| Formula | Space group | System | Method | E_vac − EF [eV] |
|---|---|---|---|---|
| CuCo3Al2 | P4/mmm | (110) surface | ML-r²SCAN+rVV10 | 4.93 |